Approximate values: calculated results with some random noise added.

In approximate r2SCAN with HSE06 band edges, the hole barrier height associated with largely disordered Tl3Mo/a-ZrO2, with 7 O/nm² at the interface (remark: a learned potential made the glass; doubtful) is about 2.93 eV.
For the Va_Sn–Y_Sn pair in tetragonal SnO, the association energy for neutral defects (positive means attraction) expected from approximate hybrid DFT (HSE06) is about 1.23 eV.
According to approximate PBE0, the metastable triple acceptor level (2-/3-) above Ev for C on Si's site in β-Si3N4 (P63/m) equals 6.0 eV.
Result for In on Hf's site next to interstitial H in monoclinic HfO2 (P21/c), approximate DFT (r2SCAN) level, metastable acceptor level (0/-) above Ev: 4.95 eV.
Our approximate hybrid DFT (HSE06) estimate of the dopant energy at the interface relative to that in bulk AlN for a substitutional B impurity (Al or Ga site) at the AlN/GaN(0001) interface (2.85×10¹⁴ cm⁻²) is about -0.12 eV.
With the approximate DFT (r2SCAN) functional, the diffusion activation energy for Va_W-mediated Mn_W diffusion in bcc W works out to about 5.6 eV.
The approximate DFT (r2SCAN) metastable triple acceptor level (2-/3-) above Ev for the Va_P–N_P pair in zinc-blende GaP (remark: N_P–v_P(-3) can rearrange into a lower defect; N_P–v_P can rearrange into a lower defect) is 1.87 eV.
With approximate PBE0, the acceptor level (0/-) above Ev for a W_Hf center in ferroelectric orthorhombic HfO2 is 5.41 eV.
In the case of a substitutional Be impurity (Ga or In site) at the In0.5Ga0.5P/GaAs(001) interface (0.78×10¹⁴ cm⁻²), the dopant energy at the interface relative to that in bulk In0.5Ga0.5P from approximate DFT (r2SCAN) is about -0.12 eV.
Density functional theory with approximate r2SCAN+rVV10 with HSE06 band edges puts the hole barrier height for P42/mnm MoO2(001) on Fm-3m LiCl(100) (remark: this method failed a lab check: a barrier's change between two metals on one substrate) at 4.23 eV.
Result for the Ga_i–Al_Ga pair in wurtzite GaN (remark: Al_Ga–Ga_i(+3) has rearranged away from the named sites; the host may rearrange around Al_Ga–Ga_i(+1)), approximate DFT (r2SCAN) level, transition level (3+/+) above Ev: 1.26 eV.
For a F_O center in ZrSiO4 (I4_1/amd) (remark: the host may rearrange around F_O(-1)), the approximate hybrid DFT (HSE06) transition level (+/-) above Ev is 5.7 eV.
Within approximate r2SCAN with HSE06 band edges, the electron barrier height for PtGe2/diamond(111) (remark: this method failed its lab check) comes to about 4.79 eV.
We consider a-Ti0.50Si0.50/Si (contact sample 14, dopant: B_Si, plane 3, site 4, NN: 4 Si), for which the approximate r2SCAN (Ansatz, on VASP's structure) ΔE_seg (bulk reference) is -0.49 eV.
For the valence band offset ΔEv (positive if lower in Ge) of the Si0.5Ge0.5/Ge(001) heterointerface (remark: the alloy is an ordered stand-in), approximate hybrid DFT (HSE06) yields about -0.2 eV.
The approximate hybrid DFT (HSE06) result for the energy of the highest saddle point for an impurity jump of Va_La-mediated Mg_La diffusion in hexagonal La2O3 (q=-4) (remark: The guest and the vacancy have formal charges of one sign, so they may repel, and be kept together only by the definition) is 1.08 eV.
This section concerns the S_N–Mg_B pair in BN (F-43m), whose association energy for (Mg_B-S_N)^0 formed from Mg_B^- + S_N^+ (positive means attraction) in approximate PBE0 is about 0.3 eV.
